Estimated by a model fitted to DFT

ML-estimated r2SCAN+rVV10 gives a La(001)/CoSi2(110) stack (remark: this method has passed no lab check, and failed one on pairs that react) a work of separation of 3.06 J m⁻². ML-estimated r2SCAN+rVV10 predicts that AuSn(0001) (P63/mmc) with a NbP(001) (I41md) overlayer has a work of separation of 3.21 J m⁻². ML-estimated r2SCAN+rVV10 predicts that Y2Ge2O7(100) (P43212) with a MnTe(10-10) (P63/mmc) overlayer has a work of separation of 1.1 J m⁻². ML-estimated r2SCAN+rVV10 gives MgPd(110) (Pm-3m) with a Pb(110) (Fm-3m) overlayer a work of separation of 1.57 J m⁻². ML-estimated r2SCAN+rVV10 predicts that P4/mcc TaTe4(100) on P-62m Pd2Ge(10-10) has a work of separation of 1.36 J m⁻². ML-estimated r2SCAN+rVV10 gives CdSnAs2(100) (I-42d) with a WB(001) (I41/amd) overlayer (remark: this method failed a lab check: work of separation) a work of separation of 1.65 J m⁻². ML-estimated r2SCAN+rVV10 gives BaMoO3(110) (Pm-3m) with a Pt3Si(10-1) (C2/m) overlayer a work of separation of 1.65 J m⁻². ML-estimated r2SCAN+rVV10 gives NdCd(100) (Pm-3m) with a Nb6C5(110) (C2/m) overlayer a work of separation of 3.2 J m⁻². ML-estimated r2SCAN+rVV10 predicts that PbCl2(100) (Pnma) with a Ti3InN(100) (Pm-3m) overlayer (remark: this method failed a lab check: work of separation) has a work of separation of 1.46 J m⁻². ML-estimated r2SCAN+rVV10 predicts that F-43m SiGe(110) on Fm-3m CaSe(100) has a work of separation of 0.46 J m⁻². ML-estimated r2SCAN+rVV10 predicts that Au(110) (Fm-3m) with a RuB2(110) (Pmmn) overlayer has a work of separation of 2.68 J m⁻². ML-estimated r2SCAN+rVV10 gives Pbcn W2C(010) on I4/mmm MoSi2(110) a work of separation of 4.59 J m⁻².